Ni3CuZn4 [P4/mmm] by ML-r²SCAN => E_form -0.20 eV atom⁻¹
In2 Nb3 S6 [R32] by ML-r2SCAN+rVV10 => predicted band gap Eg 0.00 eV
SbAs2O7 [P21] by ML-r²SCAN => shear modulus 25.1 GPa
BiSeS [C2/m] by ML-HSE06 => predicted band gap Eg 1.04 eV
Pd4CuInP [P4/mmm], (001) surface by ML-RPBE => energy of oxygen adsorption with the revised Perdew–Burke–Ernzerhof (RPBE) functional 0.59 eV
Pb [R-3m], dilute limit of Sc doping by ML-r2SCAN+rVV10 => dissolution energy from the elemental solute -0.10 eV
C20H18FeO [P2_1] by ML-r2SCAN+rVV10 => me* 8.7 m₀
calcium stannate (001) (orthorhombic perovskite structure)/titanium nitride (001) interface by ML-r2SCAN+rVV10 with HSE06 band edges => ΦBn 0.24 eV
junction between CdS0.1875Te0.8125 and Hg0.5Zn0.0625Cd0.4375Te (substrate: CdTe(110)) by ML-HSE06 + spin-orbit coupling (remark: this method failed a lab check) => valence band offset (CdS0.1875Te0.8125 relative to Hg0.5Zn0.0625Cd0.4375Te) -0.31 eV
barium zirconate (110)/lanthanum fluorosulfide (001) interface, coincidence cell 2 by ML-r2SCAN+rVV10 (remark: this method failed a lab check) => W_sep 1.12 J/m^2
monolayer MoSSe (Se side down) on Cu3Au(111) by ML-r2SCAN+rVV10 with HSE06 band edges (remark: this method failed a lab check) => ΦBn 0.76 eV
Ca2 Mg1 O3 [P-3m1], Fe incorporated on the Mg sublattice (Fe(Mg)) by ML-HSE06 (remark: further charges may be stable) => E(0/−1) - E_VBM 4.81 eV
Dy1 Ga2 Rb1 Te5 [Pnma] by ML-r2SCAN+rVV10 => shear modulus 13.4 GPa
K2 Se1 (331) surface [Fm-3m] by ML-r2SCAN+rVV10 => surface formation energy 0.31 J/m^2
junction between In0.5625Al0.125Ga0.3125Sb and InAs0.4375P0.5625 (substrate: In0.5Ga0.5As(001)) by ML-HSE06 + spin-orbit coupling (remark: this method failed a lab check) => valence band offset (In0.5625Al0.125Ga0.3125Sb relative to InAs0.4375P0.5625) 1.17 eV
Si7TaN8 [Fm-3m], neutral N vacancy, N-rich by ML-r²SCAN => formation enthalpy 2.72 eV